Machine-learning estimates, not calculations

When tetragonal InGaSb₂(112) [zincblende (110)] with an anti-ThCr2Si2-type La₂BiO₂(103) overlayer is calculated with estimated r2SCAN+rVV10 (remark: this method failed a lab check: work of separation), the ideal work of separation (W_sep) is 0.73 J/m2. When orthorhombic BaI₂(100) with an orthorhombic TcP₃(100) overlayer is calculated with estimated r2SCAN+rVV10, the ideal work of separation (W_sep) is 0.58 J/m2. We ran estimated r2SCAN+rVV10 on tetragonal TiSb₂(112) with a cubic Fe(110) overlayer and found that its ideal work of separation (W_sep) is 3.2 J/m2. When P63/mmc ScTe(10-13) on Pm-3m FeCo(110) is calculated with estimated r2SCAN+rVV10, the ideal work of separation (W_sep) is 2.68 J/m2. We ran estimated r2SCAN+rVV10 on Pm-3m ErMg(100) on Cmcm NiB(010) and found that its ideal work of separation (W_sep) is 3.18 J/m2. We ran estimated r2SCAN+rVV10 on the Os(0001)/CaO(001) (rock salt type) interface (remark: this method failed a lab check: a work of adhesion's change between two substrates) and found that its separation work is 0.98 J/m2. We ran estimated r2SCAN+rVV10 on rhombohedral CaUO₄(011̄2) with a cubic BaMoO₃(100) overlayer (remark: this method failed a lab check: work of separation) and found that its ideal work of separation (W_sep) is 1.71 J/m2. We ran estimated r2SCAN+rVV10 on monoclinic CuAl(101̄) with an antifluorite Rh₂P(111) overlayer and found that its ideal work of separation (W_sep) is 3.14 J/m2. We ran estimated r2SCAN+rVV10 on trigonal Sc₂C(0001) with a tetragonal MnAl(001) overlayer and found that its ideal work of separation (W_sep) is 2.85 J/m2. When the Au(111)/TiSi-ended Ti₅Si₃(101̄1) (Mn5Si3 type) interface is calculated with estimated r2SCAN+rVV10 (remark: this method has passed no lab check, and failed one on pairs that react), the separation work is 3.09 J/m2. When cubic ZnGa₂O₄(110) with a cubic Fe(110) overlayer is calculated with estimated r2SCAN+rVV10 (remark: this method failed a lab check: work of separation), the ideal work of separation (W_sep) is 2 J/m2. We ran estimated r2SCAN+rVV10 on C2/m Ni3Sn4(20-1) on Fm-3m Li2S(111) (remark: this method failed a lab check: work of separation) and found that its ideal work of separation (W_sep) is 0.62 J/m2. We ran estimated r2SCAN+rVV10 on hexagonal NbSe₂(0001) with a cubic V₃Sn(111) overlayer and found that its ideal work of separation (W_sep) is 2.29 J/m2. We ran estimated r2SCAN+rVV10 on rutile IrO₂(100) with a rock-salt ThP(100) overlayer and found that its ideal work of separation (W_sep) is 3.3 J/m2. We ran estimated r2SCAN+rVV10 on hexagonal Re(101̄0) with a C15 YRh₂(100) overlayer and found that its ideal work of separation (W_sep) is 3.96 J/m2. We ran estimated r2SCAN+rVV10 on Ama2 Sr2GeSe4(010) on Ama2 Sr2SnS4(010) and found that its ideal work of separation (W_sep) is 1.11 J/m2. We ran estimated r2SCAN+rVV10 on tetragonal Ta₅Si₃(110) with a hexagonal SrAg₅(0001) overlayer and found that its ideal work of separation (W_sep) is 2.57 J/m2. When I41/amd Mo2N(100) on Pmmn Cu3Sn(001) is calculated with estimated r2SCAN+rVV10, the ideal work of separation (W_sep) is 2.6 J/m2. We ran estimated r2SCAN+rVV10 on cubic ZnAl₂O₄(110) with a cubic Li₂AgSb(110) overlayer and found that its ideal work of separation (W_sep) is 1.3 J/m2. When I4/mmm Pt2Si(112) on P-3m1 CaMg2As2(10-11) is calculated with estimated r2SCAN+rVV10 (remark: this method failed a lab check: work of separation), the ideal work of separation (W_sep) is 1.38 J/m2. When hcp Tl(0001) with a cubic NbC(100) overlayer is calculated with estimated r2SCAN+rVV10, the ideal work of separation (W_sep) is 0.95 J/m2. When P-62m TaN(10-11) on Fd-3m MgSc2S4(100) is calculated with estimated r2SCAN+rVV10 (remark: this method failed a lab check: work of separation), the ideal work of separation (W_sep) is 1.69 J/m2. We ran estimated r2SCAN+rVV10 on orthorhombic TiGe₂(001) with a TaN(112̄0) [P6̄m2] overlayer and found that its ideal work of separation (W_sep) is 3.29 J/m2. We ran estimated r2SCAN+rVV10 on cubic GaP(110) with a rhombohedral LaAlO₃(112̄0) overlayer and found that its ideal work of separation (W_sep) is 1.83 J/m2.